Rough figures, taken from calculations and perturbed at random

Formula & Space group & Case & Method & Remark & Result \\
\hline
baddeleyite-type HfO2 & - & 1NN complex of La substituting for Hf with substitutional Ca on the Hf site & approximate HSE06 & the host may rearrange around Ca_Hf–La_Hf(0); the host may rearrange around Ca_Hf(0) & stabilization energy of the pair in Ca_Hf(0) + La_Hf(0) → Ca_Hf–La_Hf(0) 1.03 eV \\
corundum (Al2O3) & - & substitutional germanium on the aluminum sublattice next to nitrogen substituting for oxygen & approximate HSE06 & - & complex binding energy, Ge_Al(+1) + N_O(-1) → Ge_Al–N_O(0) 1.7 eV \\
HfZrO4 & Pc & 1NN complex of La at a site normally held by Zr with Ta at a site normally held by Hf, an ordered alloy & approximate HSE06 & - & binding energy (positive if they attract) (between neutral defects) 4.48 eV \\